Mg2TaN3 [Amm2]
functional: ML-DFT-r2SCAN
electronic permittivity by r2SCAN: 5.4